Learned estimates of DFT results (not simulated directly)

Mg2 Nb2 O7 (space group C2/m) by ML-r2SCAN meta-GGA => universal anisotropy index (5G_V/GR + KV/KR − 6) 3
Fe1 Ge4 Ir3 Os2 (space group P4/mmm) by ML-r2SCAN meta-GGA => μ0M 0.00 T
Ag6 Ca1 Zn6 (space group Immm) by ML-r2SCAN meta-GGA => imaginary part of the dielectric constant due to interband transitions at 1 eV 47
Sb2 Sr4 Te1 (space group I4̄2d) by ML-r²SCAN+rVV10 shifted to the HSE06 gap => ideal solar cell efficiency η (thickness L = 0.5 μm, direct absorption) 21 %